Machine-learning estimates, not calculations

ML-predicted r2SCAN+rVV10 predicts that TiW(100) [Fd-3m] [bcc (100)] grown on ZrC(100) [Fm-3m] has a work of separation of 3.2 J/m². ML-predicted r2SCAN+rVV10 predicts that NbPd3(001) [I4/mmm] grown on GaP(110) [F-43m] (remark: this method failed a lab check: work of separation) has a work of separation of 3 J/m². ML-predicted r2SCAN+rVV10 gives Ta(110) [Im-3m] grown on BeAl2O4(010) [Pnma] (remark: this method failed a lab check: work of separation) a work of separation of 1.52 J/m². ML-predicted r2SCAN+rVV10 gives NbIr(101) [P4/mmm] grown on AlF3(0001) [R-3c] (remark: this method failed a lab check: work of separation) a work of separation of 1.35 J/m². ML-predicted r2SCAN+rVV10 gives Fm-3m Ir(100) on R3m BaTiO3(11-20) (remark: this method failed a lab check: work of separation) a work of separation of 1.64 J/m². ML-predicted r2SCAN+rVV10 predicts that Ag2BaSnSe4(001) [I222] grown on GeAsSe(001) [Pnna] has a work of separation of 0.28 J/m². ML-predicted r2SCAN+rVV10 gives Ag(110) [Fm-3m] grown on Rb2PtCl6(111) [Fm-3m] (remark: this method failed a lab check: work of separation) a work of separation of 0.69 J/m². ML-predicted r2SCAN+rVV10 gives the interface between Fe(110) and BeAl2O4(101) (remark: this method failed a lab check: a work of adhesion's change between two substrates) a work of separation of 1.5 J/m². ML-predicted r2SCAN+rVV10 predicts that YSi2(10-11) [P6/mmm] grown on TiB2(0001) [P6/mmm] has a work of separation of 3.96 J/m². ML-predicted r2SCAN+rVV10 gives CoO(100) [Fm-3m] grown on BaBiO3(111) [C2/m] a work of separation of 1.19 J/m². ML-predicted r2SCAN+rVV10 gives P4/mmm TiAl(001) on Pnma YScO3(001) (remark: this method failed a lab check: work of separation) a work of separation of 2.45 J/m². ML-predicted r2SCAN+rVV10 predicts that MoC(10-10) [P-6m2] grown on LaAsTe(001) [Pnma] (remark: this method failed a lab check: work of separation) has a work of separation of 1.57 J/m².